Approximate values from a learned model for known or invented materials (not first-principles results).

Compound & Space group & System & Functional & Result \\
\hline
trigonal Rb2Hf6P3Te6 & P-31m & (0001) face & ML-r2SCAN+rVV10 & workfunction 1.49 eV \\
triclinic C22H28Cl2N4O2RuS2 & P-1 & - & ML-r2SCAN+rVV10 & hole effective mass 19.6 m_0 \\
monoclinic Mn5Co5Ge8Pd6 & P21/m & - & ML-r2SCAN & enthalpy of formation -0.29 eV per atom \\
1L-PtS2 contacted by Mo(100) & - & - & ML-r2SCAN+rVV10 & unrelaxed W_sep 4.59 J/m² \\